Estimates, from a fitted model

# ML-estimated bulk modulus [GPa]
GdPt₃B₀.₄₃₅₆Si₀.₀₀₄₄ 191
Ta2ZnSi2O10 162
Co₂C₂ 267
LaNi₄.₂Fe₀.₈ (P6/mmm) 127
CdMg₂NaF₇ 73
CuF 62
CeIn (Fm-3m) 52
In2CuIrPd3 158